Machine-learning estimates, not calculations

ML-predicted r²SCAN+rVV10 run on P63mc AlN(11-20) on I222 Ag2BaSnSe4(001) finished: work of separation per unit area = 0.9 J/m^2
ML-predicted r²SCAN+rVV10 run on Hf3Si2 (100)/Ba2OTe (001) interface (remark: this method failed a lab check: work of separation) finished: work of separation per unit area = 1.2 J/m^2
ML-predicted r²SCAN+rVV10 run on P63mc PbI2(0001) on P63/mmc InSe(0001) finished: work of separation per unit area = 0.2 J/m^2
ML-predicted r²SCAN+rVV10 run on Cu6Sn5 (001)/NbP (101) interface finished: work of separation per unit area = 2.5 J/m^2
ML-predicted r²SCAN+rVV10 run on Cmmm Ta5B6(111) on F-43m TbNiSb(100) (remark: this method failed a lab check: work of separation) finished: work of separation per unit area = 3 J/m^2
ML-predicted r²SCAN+rVV10 run on Pd (110)/YCo5 (10-10) interface finished: work of separation per unit area = 4 J/m^2
ML-predicted r²SCAN+rVV10 run on P-3m1 SiTe2(10-10) on I4/mmm TiGa3(112) finished: work of separation per unit area = 1.1 J/m^2
ML-predicted r²SCAN+rVV10 run on ScS (100)/PbTe (100) interface (remark: this method failed a lab check: work of separation) finished: work of separation per unit area = 0.5 J/m^2